Machine-learning estimates, not calculations

## α-silicon nitride-structured Si₃N₄(10−10) covered by TiAl(101)
surrogate r²SCAN+rVV10 results
remark: this method failed its lab check
interfacial cleavage energy: 2.98 J m-2

## Cmcm HfGe2(010) on Pm-3m CsBr(100)
surrogate r²SCAN+rVV10 results
remark: this method failed a lab check: work of separation
work of separation (WoS): 0.27 J m-2